Machine-learning estimates for possibly hypothetical materials

ML-r²SCAN gives MnNi$_{9}$Zn$_{2}$ (P4/mmm, #123) an elastic constant (C33) of 251 GPa.

ML-r2SCAN+rVV10 and r2SCAN predicts that Mg10Zn5Te12S3 (Pmn21) has an elastic constant (C33) of 70 GPa.

ML-r²SCAN predicts that GaScSi (Cmcm, #63) has an elastic constant (C33) of 183 GPa.

ML-r²SCAN gives In$_{3}$Ni$_{2}$PtY$_{3}$ (P-62m, #189) an elastic constant (C33) of 108 GPa.

ML-r²SCAN gives BaPd8Sb2 (Immm) an elastic constant (C33) of 158 GPa.

ML-r²SCAN gives CoNiSn2 (P2/m) an elastic constant (C33) of 204 GPa.

ML-r²SCAN predicts that Ag$_{4}$AlSr$_{2}$Zn$_{3}$ (P-4m2, #115) has an elastic constant (C33) of 73 GPa.

ML-r²SCAN predicts that CaCr$_{4}$Ge$_{2}$ (P4$_{2}$/mnm, #136) has an elastic constant (C33) of 141 GPa.

ML-r²SCAN predicts that CeIr3B (P4mm) has an elastic constant (C33) of 393 GPa.

ML-r²SCAN predicts that Sc4Ga3Ge (Pmm2) has an elastic constant (C33) of 181 GPa.

ML-r²SCAN gives O$_{8}$P$_{2}$SrZr (C2/m, #12) an elastic constant (C33) of 110 GPa.

ML-r²SCAN predicts that Ba$_{5}$P$_{4}$ (Cmce, #64) has an elastic constant (C33) of 62 GPa.